# Machine-learning estimates

According to ML-r2SCAN with hybrid band edges, amorphous Ta0.7P0.3O2.5 on top of 1L WS2 (remark: a learned potential made the glass; this method failed a lab check) has a CBO (Ta0.7P0.3O2.5 relative to WS2) of 0.55 eV.
According to ML-r2SCAN with hybrid band edges, amorphous GeSe2 on top of InP (remark: a learned potential made the glass; this method failed a lab check) has a CBO (GeSe2 relative to InP) of 1.36 eV.
At the ML-r2SCAN with hybrid band edges level, amorphous Y0.7La0.3O1.09N0.27 on top of 4H-SiC (remark: a learned potential made the glass; this method failed a lab check) shows a CBO (Y0.7La0.3O1.09N0.27 relative to 4H-SiC) of -0.20 eV.
At the ML-r2SCAN with hybrid band edges level, amorphous Sc0.8Si0.2O1.6 on top of GaN (remark: a learned potential made the glass; this method failed a lab check) shows a CBO (Sc0.8Si0.2O1.6 relative to GaN) of 2.30 eV.
At the ML-r2SCAN with hybrid band edges level, amorphous Sc0.7Nd0.3O0.91N0.39 on top of GaN (remark: a learned potential made the glass; this method failed a lab check; 4f levels left out) shows a CBO (Sc0.7Nd0.3O0.91N0.39 relative to GaN) of 1.05 eV.
According to ML-r2SCAN with hybrid band edges, after melting in r2SCAN, amorphous Ga0.5Si0.5O1.07N0.46 on top of Ge (remark: this method failed a lab check) has a CBO (Ga0.5Si0.5O1.07N0.46 relative to Ge) of 1.88 eV.
At the ML-r2SCAN with hybrid band edges level, amorphous B0.6Ti0.4O1.7 on top of GaN (remark: a learned potential made the glass; this method failed a lab check) shows a CBO (B0.6Ti0.4O1.7 relative to GaN) of 1.57 eV.
According to ML-r2SCAN with hybrid band edges, amorphous Ho0.6Zr0.4O1.7 on Si (remark: a learned potential made the glass; this method failed a lab check; 4f levels left out) has a CBO (Ho0.6Zr0.4O1.7 relative to Si) of 1.55 eV.
According to ML-r2SCAN with hybrid band edges, amorphous Y0.7Si0.3O1.65 on top of Ga2AsP (remark: a learned potential made the glass; this method failed a lab check) has a CBO (Y0.7Si0.3O1.65 relative to Ga2AsP) of 1.98 eV.
At the ML-r2SCAN with hybrid band edges level, amorphous Ta0.7P0.3O2.5 on top of 4H-SiC (remark: a learned potential made the glass; this method failed a lab check) shows a CBO (Ta0.7P0.3O2.5 relative to 4H-SiC) of 0.94 eV.
According to ML-r2SCAN with hybrid band edges, amorphous Al0.8Mg0.2O1.4 on monolayer WS2 (remark: a learned potential made the glass; this method failed a lab check) has a CBO (Al0.8Mg0.2O1.4 relative to WS2) of 2.14 eV.
At the ML-r2SCAN with hybrid band edges level, amorphous Sm0.7Hf0.3ON0.43 on top of GaN (remark: a learned potential made the glass; this method failed a lab check; 4f levels left out) shows a CBO (Sm0.7Hf0.3O1N0.43 relative to GaN) of 1.02 eV.
According to ML-r2SCAN with hybrid band edges, amorphous Sr2Ta2O7 on GaN (remark: a learned potential made the glass; this method failed a lab check) has a CBO (Sr2Ta2O7 relative to GaN) of 1.87 eV.
According to ML-r2SCAN with hybrid band edges, amorphous Si0.9Al0.1O1.95 on SiGe3 (remark: a learned potential made the glass; this method failed a lab check) has a CBO (Si0.9Al0.1O1.95 relative to SiGe3) of 3.94 eV.
According to ML-r2SCAN with hybrid band edges, amorphous Ta0.6Mg0.4Se1.9 on top of GaN (remark: a learned potential made the glass; this method failed a lab check) has a CBO (Ta0.6Mg0.4Se1.9 relative to GaN) of 0.89 eV.
According to ML-r2SCAN with hybrid band edges, amorphous Al2Ti2O7 on top of InAlAs2 (remark: a learned potential made the glass; this method failed a lab check) has a CBO (Al2Ti2O7 relative to InAlAs2) of 0.82 eV.